{"formula": "Li3GaS3 (10-2)", "sg": "P21/c, monoclinic", "case": "from the bulk band edges", "xc": "ML-r2SCAN", "ionization energy [eV]": 5.73}
{"formula": "Ba2P2TeO9", "sg": "P-1, triclinic", "xc": "ML-r2SCAN+rVV10", "CBM effective mass [m₀]": 2.24}
{"formula": "InAl2Sb3", "sg": "Cc, monoclinic", "case": "Sb_i", "xc": "ML-HSE06", "remark": "further charges may be stable", "acceptor ionization energy (0/-1) [eV]": 0.76}
{"formula": "crystalline HfTl gate electrode on ZrO2", "xc": "ML-r2SCAN", "remark": "a learned potential made the glass", "unrelaxed work of separation [J/m²]": 2.91}
{"formula": "SiO2/HfO2 (amorphous, oxide dipole layer with Th/Sc = 75/25)", "xc": "ML-r2SCAN", "remark": "a learned potential made the glass; this method failed a lab check; the HfO2 is largely crystalline", "threshold-voltage change (ΔVTH) [V]": -0.336}
{"formula": "YZr2Pd4As4", "sg": "P-3", "xc": "ML-r2SCAN", "unscreened plasma frequency [eV]": 2.02}
{"formula": "GaAs/In0.3125Ga0.6875As0.9375P0.0625 heterostructure grown on GaAs(001)", "xc": "ML-HSE06 + spin-orbit coupling", "remark": "this method failed a lab check", "valence band offset ΔEv (positive if lower in In0.3125Ga0.6875As0.9375P0.0625) [eV]": -0.10}
{"formula": "VAu2 on GaN(0001)", "xc": "ML-r2SCAN with HSE06 band edges", "remark": "this method failed a lab check", "electron Schottky barrier [eV]": 0.84}
{"formula": "LaBe3CuHg3Te6S2", "sg": "P1, triclinic", "xc": "ML-r2SCAN and r2SCAN+rVV10", "electronic part of the relative permittivity (εel)": 9.4}
{"formula": "two-layer TaIrTe4 slab", "xc": "ML-r2SCAN+rVV10", "remark": "this method failed a lab check", "work of separation [J/m²]": 0.353}
{"formula": "rhombohedral DyOF", "case": "Dy_i", "xc": "ML-r2SCAN with HSE06 band edges", "remark": "further charges may be stable; 4f levels left out", "acceptor ionization energy (0/-1) [eV]": 5.88}
{"formula": "Sb2Se3(100) (Pnma)/BN(0001) (P63/mmc) heterojunction", "xc": "ML-r2SCAN+rVV10 with HSE06 band edges", "valence band offset ΔEv (positive if lower in BN) [eV]": 1.38}
{"formula": "Ti2RuO6", "sg": "P42/mnm", "xc": "ML-r2SCAN", "K0 [GPa]": 246}
{"formula": "Sc3RuC4 deposited on 4H-SiC(000-1)", "xc": "ML-r2SCAN", "energy per unit interface area [J/m²]": 1.53}
{"formula": "Ta2GeSbSe2", "sg": "P-4m2, tetragonal", "xc": "ML-r2SCAN", "elastic shear modulus [GPa]": 69}
{"formula": "MgSe0.375Te0.625/Cd0.0625Mg0.9375Se on ZnTe(110)", "xc": "ML-HSE06 + spin-orbit coupling", "remark": "this method failed a lab check", "conduction band offset ΔEc (positive if lower in MgSe0.375Te0.625) [eV]": -0.54}